C3MoZr2 [P-3m1, #164], (21-31) surface / ML-r2SCAN / vacuum work function 3.4 eV
Hg5SeS4 [I-4m2], Se on S's site, in the growth that favours it most / ML-r2SCAN with HSE06 band edges (remark: further charges may be stable) / defect formation enthalpy with the Fermi energy at midgap -0.1 eV
Al6AuGe2Ti6 [P4/mmm, #123], (001) surface / ML-PBEsol / surface energy γ 1.3 J m-2
BiInS3 [Pnma], interstitial H / ML-HSE06 (remark: further charges may be stable) / (+1/0) charge transition level above the VBM 2.2 eV
Ca5Au3/β-Ga2O3 (001) stack / ML-r2SCAN with HSE06 band edges (remark: this method failed a lab check) / electron barrier height -0.1 eV
AsC2Y6 [C2/m, #12] / ML-r2SCAN / shear modulus μ 34 GPa
iridium [Fm-3m, #225], isolated Y impurity / ML-r2SCAN / solution energy relative to the elemental solute -0.7 eV
two-layer SnPHO3 slab / ML-r2SCAN+rVV10 (remark: this method failed a lab check) / work of adhesion 0.32 J m-2
Pb(001) on KBr(001) (rock salt structure) / ML-r2SCAN+rVV10 (remark: this method failed a lab check) / interfacial work of separation 0.2 J m-2
Ge2LaMg [Pnma, #62] / ML-r2SCAN / unscreened plasma frequency 2.6 eV
barium dimolybdate [Cc, #9] / ML-r2SCAN / formation energy per atom -2.4 eV per atom
Sr2Sc6Zn3Pt [R-3m] / ML-r2SCAN / intrinsic resistivity at 300 K 97 uOhm cm
NiRh3Zr2 [P4/mmm, #123] / ML-r2SCAN / formation energy per atom -0.7 eV per atom
CsS7SbTe2 [P2_1/c, #14] / ML-r2SCAN+rVV10 / shear modulus μ 10 GPa
Cs3InSb2 [P-1, #2] / ML-r2SCAN+rVV10 / effective mass of a hole (m*h) 2.4 m_e
BeNi2O3 [Pmmn, #59] / ML-HSE06, on the structure from r2SCAN+U+rVV10 / ε∞ 4.3
Mg4O5Si [I4/m, #87] / ML-HSE06 / ε∞ 3.6
NiSb3Y4 [R-3m, #166] / ML-r2SCAN / shear modulus μ 35 GPa
SbTe3Y2 [Immm, #71] / ML-r2SCAN+rVV10 / shear modulus μ 27 GPa
AlHg3In3O12Zn3 [R3m, #160] / ML-r2SCAN / low-frequency dielectric constant 13
Ge1−xSnx (x = 0.0625)/InxAl1−xP (x = 0.5625) heterostructure grown on Si0.21875Ge0.78125(001) / ML-HSE06 + SOC (remark: this method failed a lab check) / electron barrier from Ge0.9375Sn0.0625 into In0.5625Al0.4375P 0.2 eV
BaH2I4 [C2/m, #12] / ML-HSE06 / estimated E_gap 3.9 eV
ScSe (100) contact to InF3 (01-12) / ML-r2SCAN+rVV10 with HSE06 band edges (remark: this method failed a lab check) / electron barrier height 0.0 eV
Cs2AlF5 [P4/mmm] / ML-HSE06 / ε∞ 2.0
KN3 (001)/AgIn5Se8 (001) / ML-r2SCAN+rVV10 with HSE06 band edges / hole barrier from KN3 into AgIn5Se8 -0.7 eV
SrO (100)/Nb2O5 (100) / ML-r2SCAN+rVV10 with HSE06 band edges / hole barrier from SrO into Nb2O5 0.9 eV
Au2F5 [P-1], (100) surface, from the bulk band edges / ML-r2SCAN+rVV10 / E_vac − E_VBM 7.8 eV
HfNi4Sb4Zr2 [P-42m, #111] / ML-r2SCAN / formation energy per atom -0.7 eV per atom
CaCdO4 [C2/m, #12] / ML-HSE06, on the structure from r2SCAN / optical dielectric constant ε∞ calculated with HSE06 3.2
Cs2F2O2Si [Pnma, #62] / ML-r2SCAN / estimated E_gap 5.3 eV
monolayer MoSe2 in contact with TaSe2 / ML-r2SCAN+rVV10 with HSE06 band edges (remark: this method failed a lab check) / electron barrier height 1.6 eV
Zn2CrCu3Ni6 [R3m] / ML-r2SCAN / formation energy per atom 0.0 eV per atom